Estimates, from a fitted model

Columns: ML-estimated energy of formation [eV/atom]; ML-estimated thermal conductivity k [W m⁻¹ K⁻¹]
TaOs2, -0.16 16.7
In2W, 0.17 12.1
Cs2Ti3O7 (P21/m), -3.05 1.85
Nd2SeO6, -2.66 3.05
SmGa2Ni2, -0.60 19.8
ZrC0.88O0.12, -1.30 27.9
DyFeS3, -1.45 1.67
Al3Er2, -0.52 13.2
KLiF2, -3.07 4.08
MnSi2, -0.28 10.3
KIO2, -1.08 1.51
AlCu2, -0.21 123
MoPd, -0.07 43.7
HfAl1.43Ni1.57 (No. 221), -0.65 21.0
MgSi, -0.10 17.6
Cs5Al3Cl14, -2.18 0.60
Gd0.39Y0.61AlO3, -3.75 4.62
Ca3WS6, -1.61 1.63
CuPdF6, -1.55 2.73
AlSnRh, -0.65 22.1
Y3Si5, -0.72 12.4
Cr2BiCl9, -1.27 0.86
Li2WH2O5, -1.95 2.21
Co2NiSn, -0.10 50